| Crystal | Symmetry | System | Method | Remark | Result |
|---|---|---|---|---|---|
| interface between crystalline Cr₃Hf and a-HfO₂ | - | - | ML-r²SCAN | a learned potential made the glass; this method failed a lab check | effective work function 3.67 eV |
| NbTaSi | Cmcm | (110) surface | ML-r²SCAN | - | work function 4.05 eV |
| copper niobium sulfide | No. 215 | Zn on the Cu site (ZnCu) | ML-r2SCAN with HSE06 band edges | further charges may be stable | transition level above valence band (0/-1) 2.39 eV |
| Ta5Ga3N | P63/mcm | - | ML-r²SCAN | - | bulk modulus 217 GPa |
| RhIr₂B₂ | No. 139 | - | ML-r²SCAN | - | plasma frequency 6.47 eV |
| (Ba,Ta)O_x-inserted amorphous SiO₂/HfO₂ (inserted cations: 75% Ba, 25% Ta) | - | - | ML-r²SCAN | a learned potential made the glass; this method failed a lab check; the HfO2 is largely crystalline | threshold shift -1.123 V |
| NbVMo₂ | No. 131 | - | ML-PBEsol | - | shear modulus 71 GPa |
| AlAg₂Zr₂ | No. 65 | (111) face | ML-RPBE | - | adsorption energy of H by RPBE -0.70 eV |
| Na2GeSe | R-3m | - | ML-r²SCAN | - | phonon-limited resistivity at 300 K 60 μΩ cm |
| LaRe on amorphous Al2O3 | - | - | ML-r²SCAN | a learned potential made the glass | unrelaxed work of separation 2.41 J/m² |
| interface between crystalline NbScN₂ and a-ZrO₂ | - | - | ML-r²SCAN | a learned potential made the glass | unrelaxed work of separation 2.20 J/m² |
| tetragonal Pt₂Si(112) contact on orthorhombic RuAl₂(001) | - | - | ML-r2SCAN+rVV10 with HSE06 band edges | this method failed a lab check | electron barrier 0.78 eV |